At the ML-r2SCAN meta-GGA level, the (110) surface plane of samarium cadmium selenide (Sm2CdSe4) (Pnma) (remark: 4f levels left out) shows a VBM depth below vacuum of 5.83 eV.

At the ML-r2SCAN meta-GGA level, the (010) surface plane of calcium bismuth sulfide (CaBiS3) (P21/c) shows a VBM depth below vacuum of 5.25 eV.

According to ML-r2SCAN meta-GGA, the (001) surface plane of titanium sulfide (TiS2) (I4/m) has a VBM depth below vacuum of 6.21 eV.

According to ML-r2SCAN+rVV10, the (11-26) surface of Ga2Nb3HS6 (P-3c1) has a VBM depth below vacuum of 4.88 eV.

According to ML-r2SCAN meta-GGA, a K2Sb2O(AsO4)2(110) slab (P-1) has a VBM depth below vacuum of 5.74 eV.

According to ML-DFT (PBEsol), the (111) surface of Li2O2 (Cmce) has a VBM depth below vacuum of 3.75 eV.

According to ML-r2SCAN meta-GGA, the (001) surface of SrCdGa4O8 (Imm2) has a VBM depth below vacuum of 5.81 eV.

At the ML-r2SCAN meta-GGA level, a Ba2UO3N(123) slab (Immm) shows a VBM depth below vacuum of 2.19 eV.

According to ML-r2SCAN+rVV10, the (001) surface plane of potassium cadmium arsenide (KCdAs) (P4/nmm) has a VBM depth below vacuum of 1.98 eV.

At the ML-r2SCAN+rVV10 level, the (230) surface plane of sodium vanadium oxide (Na3VO4) (Pmn21) shows a VBM depth below vacuum of 5.23 eV.

According to ML-r2SCAN meta-GGA, the (110) surface plane of hafnium zirconium oxide (Hf2ZrO6) (P42/mnm) has a VBM depth below vacuum of 7.48 eV.

At the ML-r2SCAN+U level, the (101) surface plane of iron niobium oxide (FeNbO4) (P21212) shows a VBM depth below vacuum of 7.28 eV.